Surrogate-model predictions

crystal & theory & remark & W$_{sep}$ [J/m^2] \\
\hline
monoclinic Cu$_{2}$SnS$_{3}$(010) grown on tetragonal CuGaSe$_{2}$(110) & surrogate r2SCAN+rVV10 & - & 1.26 \\
cubic Li(110) grown on tetragonal Sr$_{2}$TiO$_{4}$(001) & surrogate r2SCAN+rVV10 & this method failed a lab check: work of separation & 0.93 \\
cubic C(111) grown on rhombohedral RbPrSe$_{2}$(0001) & surrogate r2SCAN+rVV10 & - & 0.6 \\
Pnma Ca2Sn(001) on R-3m NaLuS2(10-14) & surrogate r2SCAN+rVV10 & - & 0.85 \\